Machine-learning estimates for known or invented materials

When the interface of Hg₀.₁₂₅Mg₀.₈₇₅Se₀.₂₅Te₀.₇₅ with CdSe₀.₁₂₅Te₀.₈₇₅ (substrate: InSb(110)) is calculated with ML-HSE06 + spin-orbit coupling (remark: this method failed a lab check), the ΔE_v (Hg₀.₁₂₅Mg₀.₈₇₅Se₀.₂₅Te₀.₇₅ relative to CdSe₀.₁₂₅Te₀.₈₇₅) is -0.49 eV. When the interface of In₀.₁₂₅Ga₀.₈₇₅As with In₀.₀₆₂₅Al₀.₃₇₅Ga₀.₅₆₂₅As (substrate: GaAs(001)) is calculated with ML-HSE06 + spin-orbit coupling (remark: this method failed a lab check), the ΔE_v (In₀.₁₂₅Ga₀.₈₇₅As relative to In₀.₀₆₂₅Al₀.₃₇₅Ga₀.₅₆₂₅As) is 0.24 eV. When Ge0.96875Sn0.03125/AlAs on AlAs0.8125P0.1875(110) is calculated with ML-HSE06 + spin-orbit coupling (remark: this method failed a lab check), the ΔE_v (Ge₀.₉₆₈₇₅Sn₀.₀₃₁₂₅ relative to AlAs) is 1.35 eV. We ran ML-HSE06 + spin-orbit coupling on the interface of Ge with AlAs₀.₈₁₂₅P₀.₁₂₅Sb₀.₀₆₂₅ (substrate: Ge(110)) (remark: this method failed a lab check) and found that its ΔE_v (Ge relative to AlAs₀.₈₁₂₅P₀.₁₂₅Sb₀.₀₆₂₅) is 1.14 eV.